Neural-network predictions for real and hypothetical materials (not first-principles results):

formula	space group	system	method	remark	result
Ga4Ni4La3	I-43m, #217	-	ML-r²SCAN	-	interband ε_2 at 0.5 eV 51
Cd2Nb2O7	Fd-3m	-	ML-r²SCAN + spin-orbit coupling	-	r²SCAN bandgap including SOC 2.4 eV
H13PbC17N3Cl2	C2, #5	-	ML-r²SCAN+rVV10 shifted to the HSE06 gap	-	Abbe number V_d 13
ZnNaCl3	P21212, #18	-	ML-r²SCAN	-	F_vib(200 K) 0 meV/atom
Sr3Hf3Fe5Si6Ir3	Im-3, #204	-	ML-r²SCAN	-	44 component of the elastic stiffness tensor in Voigt notation 62 GPa
TiTa6ScGe8	P6/mmm, #191	-	ML-r²SCAN	-	formation energy with SOC -0.5 eV per atom
Ni2Ge (001) [Pnma] on GaN (11-20) [P63mc], coincidence cell 2	-	-	ML-r²SCAN+rVV10 with HSE06 band edges	this method failed a lab check	barrier height Φ_Bp 2.0 eV
Ni3S4O10F2	C2/m	(110) surface	ML-r²SCAN+U	-	isotropic part of the surface stress tensor (positive for tension) 0.2 N/m
Ru (0001) [P63/mmc] on K2MgH4 (001) [I4/mmm], coincidence cell 2	-	-	ML-r²SCAN+rVV10 with HSE06 band edges	this method failed a lab check	barrier height Φ_Bp 3.2 eV
CuK2P2O7	Pnma, #62	-	ML-r²SCAN	-	F_vib(600 K) -38 meV/atom
Ru3AgFe6Al7Ca2	Pm, #6	-	ML-r²SCAN	-	DOS at the Fermi level (SOC included) 0.43 per eV per atom
BTiSi	P4/nmm, #129	-	ML-r²SCAN	-	mean acoustic wave velocity 5.9 km s⁻¹
InPtPdCa	F-43m, #216	-	ML-r²SCAN	-	reflectance at 650 nm 72 %
Al4Zn2Ag5	C2/m, #12	-	ML-r²SCAN	-	longitudinal sound velocity 4.6 km s⁻¹
Cd4Ag4Ba3	Immm, #71	-	ML-r²SCAN	-	reflectance at 633 nm 67 %
TlInP2	P-4m2, #115	-	ML-r²SCAN	-	highest longitudinal piezoelectric coefficient g 7 mV m/N
WCo2Na2O6	R3m, #160	-	ML-r²SCAN+U	-	magnetic moment 0.00 μ_B/atom
Ga2Ba2Ge	C2/m, #12	-	ML-r²SCAN	-	interband ε_2 at 1 eV 17
CuPtMg2	Cmmm, #65	-	ML-r²SCAN	-	L* value 87
In5MnY	Imm2, #44	-	ML-r²SCAN	-	largest on-site spin moment (sphere-integrated) 3.8 μ_B
film of Li2CeP2 (0001) [P-3m1] on GeSb2Te4 (0001) [R-3m]	-	-	ML-r²SCAN+rVV10 with HSE06 band edges	-	band offset CBM(Li2CeP2) − CBM(GeSb2Te4) 1.0 eV
In4Pt2Ru5	P2/m	-	ML-r²SCAN	-	interband ε_2 at 3 eV 16
FeMn6La2C5	Pnma, #62	-	ML-r²SCAN	-	absolute spin polarisation at the Fermi level 1 %
Mg8TeSe7	F-43m	-	ML-r²SCAN	-	maximum thickness-shear electromechanical coupling coefficient k² 3 %
W2Cr2VLaCl2O8	Pmm2, #25	-	ML-r²SCAN+U+rVV10 shifted to the HSE06 gap	-	long-wavelength birefringence 0.20
Ag2AuAs	Cm, #8	-	ML-r²SCAN	-	400–700 nm absorption cross section per volume of a sphere in water in the small-particle limit 15 μm²/μm³
SrZr3N4	C2/m	-	ML-r²SCAN	-	700–1350 nm absorption cross section per volume of a sphere in water in the small-particle limit 10 μm²/μm³
MoAl2F9	P-3m1, #164	-	ML-r²SCAN+U	-	DOS effective mass m_d* of the conduction band 6 m₀
Al2Hf	Pnnm, #58	-	ML-r²SCAN+rVV10	probably metallic, and in good metals electrons carry most of the heat	minimal lattice thermal conductivity (k_min) 1.0 W/m·K
Sr4Y5Zr15	Imm2	-	ML-r²SCAN	-	volume per atom 28 A^3/atom
Mn3O5	C2/m, #12	-	ML-r²SCAN	-	Young's modulus of elasticity 175 GPa
ordered CaSn1.5Ge1.5Te3.5S3.5	R-3, #148	at 300 K	ML-r²SCAN+U	-	median free path ℓ of the phonons that carry heat 13 nm